These calculated values have been blurred a little, so none is exact

- ferroelectric orthorhombic HfO2, Si on Hf's site next to Si on Hf's site: approximate HSE06 (remark: the host may rearrange around Si_Hf–Si_Hf(+2)) energy released by the reaction Si_Hf(+1) + Si_Hf(+1) → Si_Hf–Si_Hf(+2) 0.96 eV
- 4H-SiC, 1NN complex of substitutional P on the Si site with a single Si vacancy: approximate HSE06 (remark: P_Si–v_Si can rearrange into a lower defect; v_Si can rearrange into a lower defect) binding energy of the complex formed via P_Si(+1) + v_Si(-1) → P_Si–v_Si(0) 0.48 eV
- sapphire (Al2O3), vacant Al site with Mg substituting for Al as its nearest neighbour: approximate HSE06 (remark: Mg_Al–v_Al(+1) can rearrange into a lower defect; the host may rearrange around Mg_Al–v_Al(+1); Mg_Al–v_Al can rearrange into a lower defect; v_Al(+2) can rearrange into a lower defect; the host may rearrange around v_Al(+2); v_Al can rearrange into a lower defect) binding energy (positive if they attract) (Mg_Al(-1) + v_Al(+2) → Mg_Al–v_Al(+1)) 0.92 eV
- Si-I, nearest-neighbor pair of a C_i interstitial and substitutional Ge on the Si sublattice: approximate HSE06 complex binding energy with E_F at the conduction band's bottom -0.04 eV
- β-Ga2O3, Si_Ga-V_Ga complex: approximate HSE06 (remark: Si_Ga–v_Ga(+2) can rearrange into a lower defect; the host may rearrange around Si_Ga–v_Ga(+2); the host may rearrange around Si_Ga–v_Ga(+1); Si_Ga–v_Ga can rearrange into a lower defect) CBM-referenced depth of ε(+2/+1) 4.08 eV
- Hf0.5Zr0.5O2 in hafnia's polar orthorhombic form, with Hf and Zr in alternate (001) planes, Mg on Hf's site next to N on O's site: approximate HSE06 (remark: the host may rearrange around Mg_Hf–N_O(0)) ε(0/-1) − E_V 2.55 eV
- bixbyite In2O3 [Ia-3], H atom at an interstitial site paired with an O_i interstitial: approximate HSE06 energy gain upon H_i(+1) + O_i(0) → H_i–O_i(+1) 0.1 eV
- wurtzite GaN [P63mc], 1NN complex of F on the N sublattice with C substituting for Ga: approximate HSE06 (remark: the host may rearrange around C_Ga–F_N(-1); at or just beyond a band edge in HSE06) transition level above valence band (0/-1) 3.4 eV
- wurtzite AlN [P63mc], Zn_Al substitution paired with substitutional Zn on the Al sublattice: approximate HSE06 position of the +1/0 level above the VBM 0.29 eV
- orthorhombic Si2N2O, Al in place of one Si atom next to substitutional P on the Si sublattice: approximate HSE06 transition level below conduction band (0/-2) 1.15 eV
- BN [F-43m], Na on interstitial sites in charge state +1, zinc-blende: approximate r2SCAN hopping barrier for long-range diffusion (in all three dimensions) 1.87 eV
- SnO2, Ar(i) in charge state 0, rutile: approximate r2SCAN activation energy for migration (along [0 0 1]) 0.17 eV